## Rh2TeO6 (space group #58)
ML-r²SCAN results
m_h*: 3.10 m₀

## CaHfH2Br2O2 (space group #19)
ML-r2SCAN+U results
m_h*: 3.3 m₀

## InSbO4 (space group #31)
ML-r2SCAN+U results
m_h*: 2.47 m₀

## CaLa4Mo2O12 (space group C2/m)
ML-r2SCAN+U results
m_h*: 10.0 m₀

## Cu2Cd3P10 (space group Cmm2)
ML-r2SCAN+rVV10 results
m_h*: 0.72 m₀

## BaLaON (space group Pca21)
ML-r²SCAN results
m_h*: 1.80 m₀

## NdHoSiO4Te (space group #57)
ML-r²SCAN results
m_h*: 0.78 m₀

## La2Y2Se3O3 (space group #62)
ML-r2SCAN+rVV10 results
m_h*: 0.86 m₀

## MgMn2(AuO4)2F2 (space group #1)
ML-r2SCAN+U results
m_h*: 5.7 m₀

## MgTaVO6 (space group #102)
ML-r²SCAN results
m_h*: 1.94 m₀

## C12H7Cl2NO6 (space group #7)
ML-r2SCAN+rVV10 results
m_h*: 7.8 m₀

## Cs2ZnNiF6 (space group P-1)
ML-r2SCAN+U results
m_h*: 8.8 m₀

## GeNb2O6 (space group #9)
ML-r²SCAN results
m_h*: 2.82 m₀

## AcIrH4 (space group #15)
ML-r2SCAN+rVV10 results
m_h*: 1.53 m₀

## MgSn2O5 (space group #63)
ML-r²SCAN results
m_h*: 1.94 m₀

## TlRbSnTe3 (space group #2)
ML-r2SCAN+rVV10 results
m_h*: 1.09 m₀

## Cs2PbSn2Se4 (space group #12)
ML-r2SCAN+rVV10 results
m_h*: 0.60 m₀

## RbIO4 (space group F-43m)
ML-r²SCAN results
m_h*: 5.3 m₀

## Rb2Tl4H6Cl9F3 (space group #44)
ML-r²SCAN results
m_h*: 1.58 m₀

## Al4GeSb2Se (space group #82)
ML-r2SCAN, averaged at 300 K, over all directions results
avg. m_h*: 0.50 m₀

## Sr2La8Y7Sc15O47 (space group #123)
ML-r²SCAN results
m_h*: 2.22 m₀

## K2HfMo3O12 (space group #164)
ML-r²SCAN results
m_h*: 5.6 m₀

## Na3Pb2O7 (space group #11)
ML-r²SCAN results
m_h*: 8.5 m₀

## Se7H6AgF3Y2O2 (space group #2)
ML-r2SCAN+rVV10 results
m_h*: 2.18 m₀